Estimates for ideal, clean interfaces

According to ML-estimated r2SCAN+rVV10, cubic Mo3Ge (111) grown on hexagonal WC (10-10) has a work of separation of 4.5 J/m2.

According to ML-estimated r2SCAN+rVV10, Fm-3m YH2(111) on F-43m ScNiBi(110) (remark: this method failed a lab check: work of separation) has a work of separation of 1.6 J/m2.

According to ML-estimated r2SCAN+rVV10, cubic LaPd3 (111) grown on cubic LaNi2 (111) has a work of separation of 2.3 J/m2.

According to ML-estimated r2SCAN+rVV10, tetragonal NbTe4 (100) grown on cubic ErSb (100) has a work of separation of 0.6 J/m2.